# ML estimates for possibly hypothetical materials

When the junction between Ag₀.₅K₀.₅TaO₃ and LaSc₀.₇₅Ga₀.₂₅O₃, coherently strained to (001)-oriented SrTiO₃ is calculated with an ML model of a dielectric-dependent hybrid with spin–orbit coupling (remark: this method failed a lab check), the hole barrier from K₀.₅Ag₀.₅TaO₃ into LaGa₀.₂₅Sc₀.₇₅O₃ is 0.26 eV.
We ran an ML model of a dielectric-dependent hybrid with spin–orbit coupling on YScO3/LaAlO3 on KTa0.75Sb0.25O3(001) (remark: this method failed a lab check) and found that its hole barrier from YScO₃ into LaAlO₃ is -0.11 eV.
We ran an ML model of a dielectric-dependent hybrid with spin–orbit coupling on the junction between BaTiO₃ and PbHfO₃, coherently strained to (001)-oriented Sr₀.₅Pb₀.₅HfO₃ (remark: this method failed a lab check) and found that its hole barrier from BaTiO₃ into PbHfO₃ is -0.41 eV.
When the junction between BaTiO₃ and AgSbO₃, coherently strained to (001)-oriented YLuO₃ is calculated with an ML model of a dielectric-dependent hybrid with spin–orbit coupling (remark: this method failed a lab check), the hole barrier from BaTiO₃ into AgSbO₃ is -0.35 eV.
When the junction between NaSbO₃ and SrSn₀.₇₅Zr₀.₂₅O₃, coherently strained to (001)-oriented Ba₀.₅Sr₀.₅TiO₃ is calculated with an ML model of a dielectric-dependent hybrid with spin–orbit coupling (remark: this method failed a lab check), the hole barrier from NaSbO₃ into SrZr₀.₂₅Sn₀.₇₅O₃ is -0.07 eV.
When the junction between β-Ga₁.₇₅Al₀.₂₅O₃ and β-In₀.₅Al₀.₅GaO₃, coherently strained to (2̄01)-oriented β-Al₁.₂₅In₀.₂₅Ga₀.₅O₃ is calculated with an ML model of a dielectric-dependent hybrid with spin–orbit coupling (remark: this method failed a lab check), the hole barrier from β-Al₀.₂₅Ga₁.₇₅O₃ into β-Al₀.₅In₀.₅GaO₃ is -0.47 eV.
We ran an ML model of a dielectric-dependent hybrid with spin–orbit coupling on β-Al1.5Ga0.5O3/β-Al1.25In0.25Ga0.5O3 on β-Al0.5Ga1.5O3(001) (remark: this method failed a lab check) and found that its hole barrier from β-Al₁.₅Ga₀.₅O₃ into β-Al₁.₂₅In₀.₂₅Ga₀.₅O₃ is -0.11 eV.
When the junction between CaSnO₃ and SrHfO₃, coherently strained to (001)-oriented Sr₀.₅Pb₀.₅TiO₃ is calculated with an ML model of a dielectric-dependent hybrid with spin–orbit coupling (remark: this method failed a lab check), the hole barrier from CaSnO₃ into SrHfO₃ is -0.34 eV.